Task: estimate the ML-r2SCAN result for Nd₃AsS₃ (R3c, No. 161) (remark: 4f levels left out).
Answer: estimated minimum direct energy gap 1.04 eV

Q: What does ML-GW (G₀W₀@r2SCAN) give for CaPtCl6 (R-3)?
A: The estimated minimum direct energy gap is 4.28 eV.

Q: What does ML-r2SCAN give for RaSeO₃ (P2₁/m, No. 11)?
A: The estimated minimum direct energy gap is 4.48 eV.

Q: What does ML-HSE06 give for (SeF₃)(BF₄) (P3, No. 143)?
A: The estimated minimum direct energy gap is 7.54 eV.

Q: What does ML-HSE06 give for Rb₂KLuCl₆ (Fm-3m, No. 225)?
A: The estimated minimum direct energy gap is 6.48 eV.

Q: What does ML-HSE06 give for Be3V2O8 (C2/c)?
A: The estimated minimum direct energy gap is 4.58 eV.

Q: What does ML-r2SCAN+U give for Ag2CuAuF7 (Cc)?
A: The estimated minimum direct energy gap is 1.00 eV.

Task: estimate the ML-r2SCAN+rVV10 result for C₁₀H₁₀NaSnF₄N₄S (P2₁2₁2, No. 18).
Answer: estimated minimum direct energy gap 2.82 eV

Q: What does ML-HSE06 give for Ag₄InF₇ (P-1, No. 2)?
A: The estimated minimum direct energy gap is 1.98 eV.

Task: estimate the ML-HSE06 result for C4H20N4O6P2Sr (P21/c).
Answer: estimated minimum direct energy gap 6.35 eV

Task: estimate the ML-r2SCAN+rVV10 result for K₂Ti₂GePbSe₈ (I-4, No. 82).
Answer: estimated minimum direct energy gap 1.71 eV

Task: estimate the ML-PBE0 result for NdNb₂O₆F (Imma, No. 74) (remark: 4f levels left out).
Answer: estimated minimum direct energy gap 4.83 eV